Estimates, from a fitted model

# ML-estimated band gap [eV]; ML-estimated formation enthalpy [eV per atom]
Eu3.84Nd0.16TiSe4O4: 0.83 -2.68
cadmium gallium lead selenide CdGa2PbSe5: 2.10 -0.65
Na0.3Cu1.65ZnGe0.37Si0.64Se4: 1.78 -0.56
europium samarium oxide Eu4Sm2O9: 4.00 -3.58
Bi0.4Sb1.6Se3: 0.95 -0.25
Li4.2Ga0.8TeO6: 4.74 -2.07
Ba3Y2(PO4)4: 7.08 -3.32
Cu2ZnGeS3.31Se0.69: 2.02 -0.54
MgCdGe2As4: 1.12 -0.23
Ca3TeSc2O5: 3.20 -3.29
gadolinium manganese oxide Gd2MnO4: 3.68 -3.31
zinc cadmium telluride Zn0.94Cd0.06Te: 2.22 -0.59
tantalum palladium oxide Ta2PdO6: 2.14 -2.54
WO2.92F0.08: 3.08 -2.19
Cd3As0.4P1.6: 0.41 -0.21
aluminum indium nitride Al0.78In0.22N: 4.13 -1.26
Sr0.4Ca1.6LuRuO6: 1.35 -2.77
Li0.2Ag0.8AlSe2: 2.65 -0.83
Ti0.8V2Te1.2O9: 2.52 -2.18
Ga2GePbS6: 2.50 -0.69
As0.57P0.43: 0.18 -0.02
Ti0.6AgW1.4O6: 2.87 -2.07
K0.544Te2Cu0.136Ag0.3In: 1.07 -0.56
Rb3Ta2AsSe11: 1.53 -0.80